Ti3Mn2Ta (P2_1/m) was studied in ML-DFT (r2SCAN), where its imaginary part of the interband dielectric function at 0.5 eV equals 79. La2Pt4Cu5Ag (Pmmm) was studied in ML-DFT (r2SCAN), where its density of states at the Fermi energy equals 0.289 per eV per atom. W5MnC6 (P-62m) was studied in ML-DFT (r2SCAN), where its imaginary part of the interband dielectric function at 5 eV equals 14.7. Lu3AlP4 (I-42m) was studied in ML-DFT (r2SCAN), where its strongest IR peak position equals 298 cm⁻¹. Within ML-DFT (r2SCAN), SrCu6O8 (Fm-3m) is found to have a magnitude of the spin polarisation of the Fermi-level density of states of 56.0 %. K2Sc(IO3)5 (Aem2) was studied in ML-DFT (r2SCAN), where its DOS effective mass md* of the conduction band equals 1.68 m_0. Within ML-DFT (r2SCAN), Sr7La7SnIr4PdRh4 (P4/mmm) is found to have a centroid of the phonon DOS of 91 cm⁻¹. Within ML-DFT (r2SCAN), CsCuMoO4 (I-4) is found to have a molecular-field ordering temperature of 13.9 K. Within ML-DFT (r2SCAN), C8H7N3O3S(010) (P-1) (from the bulk band edges) is found to have a conduction band minimum below the vacuum level of 3.26 eV. WSeO (P-3m1) was studied in ML-r2SCAN+rVV10 and r2SCAN, where its electron polaron binding energy equals 9 meV. Within ML-DFT (r2SCAN), Sr2MgP2 (P1) is found to have a Fröhlich polaron constant α of conduction electrons of 1.11. NaSrScCl6 (P-31c) was studied in ML-r2SCAN + SOC, where its k-linear spin-splitting coefficient of the valence band equals 0.0000 eV Å. HfSnO4 (I-4m2) was studied in ML-DFT (r2SCAN), where its electron polaron mass equals 0.56 m_0. Within ML-DFT (r2SCAN), CaP5 (P2_1) is found to have a VB1–VB2 splitting of 0.047 eV. Ca5InSn4 (P4/mmm) was studied in ML-DFT (r2SCAN), where its reflectance (λ = 633 nm) equals 70.0 %.